Pt(111)/PtSi(111) interface by ML-r2SCAN+rVV10 (remark: this method failed a lab check) → work of separation 3.59 J/m²
Mg₄ZrSnO₈ in P6₃/m, #176 by ML-HSE06 → electronic permittivity 3.21
grossite CaAl₄O₇(110)/hexagonal WS₂(0001) by ML-r2SCAN+rVV10 with HSE06 band edges → valence offset (film less substrate) -1.39 eV
amorphous Al₀.₆Ti₀.₂₄Zr₀.₀₉Bi₀.₀₇O₁.₆₆₅ by ML-r2SCAN+rVV10 (remark: a learned potential made the glass) → density 4.14 g/cm³